{"formula": "orthorhombic MoNb2O6", "sg": "Pbcn, no. 60", "xc": "ML-DFT-HSE06", "predicted band gap [eV]": 0.92}